Estimates for ideal, clean interfaces

surrogate r²SCAN+rVV10 gives the Ir₃Si(101)/Ru₇B₃(11-20) interface an interfacial work of separation of 4.9 J m⁻².

surrogate r²SCAN+rVV10 predicts that the TaRu(101)/Nd₂O₂Se(01-11) interface (remark: this method failed a lab check: work of separation) has an interfacial work of separation of 1.8 J m⁻².

surrogate r²SCAN+rVV10 gives P21/c Ca3WO6(10-1) on F-43m SiGe(110) an interfacial work of separation of 1.8 J m⁻².

surrogate r²SCAN+rVV10 gives the Lu(0001)/YIr₂(110) interface an interfacial work of separation of 4.4 J m⁻².

surrogate r²SCAN+rVV10 predicts that Co(0001)/TiSi₂(010) (C49 structure) (remark: this method has passed no lab check, and failed one on pairs that react) has an interfacial work of separation of 4.1 J m⁻².

surrogate r²SCAN+rVV10 predicts that Ga(010) on LiF(110) (rock salt structure) (remark: this method failed a lab check: a work of adhesion's change between two substrates) has an interfacial work of separation of 0.4 J m⁻².

surrogate r²SCAN+rVV10 predicts that the HoTl(100)/Rb₃AuO(100) interface (remark: this method failed a lab check: work of separation) has an interfacial work of separation of 1.5 J m⁻².

surrogate r²SCAN+rVV10 gives the MoB(001)/Rh(100) interface an interfacial work of separation of 5.3 J m⁻².

surrogate r²SCAN+rVV10 predicts that R-3m Bi4Se3(0001) on P-3m1 Ti2O(01-11) has an interfacial work of separation of 2 J m⁻².

surrogate r²SCAN+rVV10 predicts that Pnma TiSi(001) on P63/mmc NbSe2(0001) has an interfacial work of separation of 1.2 J m⁻².

surrogate r²SCAN+rVV10 predicts that P4/nmm ZrS(001) on P42/mnm IrO2(110) has an interfacial work of separation of 2.4 J m⁻².

surrogate r²SCAN+rVV10 gives P-3m1 Ni2In3(0001) on Pm-3m LaZn(110) an interfacial work of separation of 2.2 J m⁻².

surrogate r²SCAN+rVV10 gives Sc(0001)/SiC(11−20) (4H structure) (remark: this method failed its lab check) an interfacial work of separation of 4.2 J m⁻².

surrogate r²SCAN+rVV10 predicts that the WO₃(001)/cubic ZnS(100) interface has an interfacial work of separation of 1.1 J m⁻².

surrogate r²SCAN+rVV10 gives the LaMg(100)/TaSb₂(001) interface an interfacial work of separation of 2.5 J m⁻².

surrogate r²SCAN+rVV10 predicts that Pm-3m ScRh3(110) on Fd-3m La2Zr2O7(110) (remark: this method failed a lab check: work of separation) has an interfacial work of separation of 1.4 J m⁻².

surrogate r²SCAN+rVV10 gives the Pt₂Si₃(0001)/trigonal La₂O₃(0001) interface (remark: this method failed a lab check: work of separation) an interfacial work of separation of 2 J m⁻².

surrogate r²SCAN+rVV10 predicts that Pm-3m TmAu(100) on Fm-3m Li2Se(111) (remark: this method failed a lab check: work of separation) has an interfacial work of separation of 0.9 J m⁻².

surrogate r²SCAN+rVV10 gives the Pt₂Ge₃(100)/HfTe₅(010) interface an interfacial work of separation of 0.8 J m⁻².

surrogate r²SCAN+rVV10 gives the CaIn₂P₂(10-10)/BaZnF₄(010) interface an interfacial work of separation of 0.4 J m⁻².

surrogate r²SCAN+rVV10 predicts that the TmAu(110)/AuSn(10-11) interface has an interfacial work of separation of 2.2 J m⁻².

surrogate r²SCAN+rVV10 gives R-3m B6O(0001) on P6322 BaAl2O4(0001) an interfacial work of separation of 2.5 J m⁻².

surrogate r²SCAN+rVV10 gives the IrSi(010)/NdGa₂(10-11) interface an interfacial work of separation of 2.9 J m⁻².

surrogate r²SCAN+rVV10 gives Pm-3m TmAu(110) on P4/mbm Mo3B2(201) an interfacial work of separation of 3.3 J m⁻².

surrogate r²SCAN+rVV10 gives P42/nmc Nb4O5(201) on P3121 BaZnO2(10-10) (remark: this method failed a lab check: work of separation) an interfacial work of separation of 1.9 J m⁻².

surrogate r²SCAN+rVV10 gives Fm-3m LaMg3(110) on Cc Cu2GeS3(010) (remark: this method failed a lab check: work of separation) an interfacial work of separation of 2.2 J m⁻².

surrogate r²SCAN+rVV10 predicts that the NiSi₂(110)/Ta₂AlC(0001) interface has an interfacial work of separation of 4.3 J m⁻².

surrogate r²SCAN+rVV10 predicts that Pm-3m SmRh(100) on Pbam Bi2Al4O9(001) (remark: this method failed a lab check: work of separation) has an interfacial work of separation of 2.7 J m⁻².

surrogate r²SCAN+rVV10 predicts that Fm-3m Au(100) on Fd-3m LaMg2(100) has an interfacial work of separation of 3.1 J m⁻².

surrogate r²SCAN+rVV10 predicts that Pm-3m VIr3(110) on P-43m Cu3NbSe4(100) (remark: this method failed a lab check: work of separation) has an interfacial work of separation of 2.1 J m⁻².

surrogate r²SCAN+rVV10 predicts that the LaPb₃(110)/TaO₂(100) interface has an interfacial work of separation of 1 J m⁻².

surrogate r²SCAN+rVV10 gives the Fe₃Al(100)/Ba₃As₂O₈(0001) interface (remark: this method failed a lab check: work of separation) an interfacial work of separation of 0.6 J m⁻².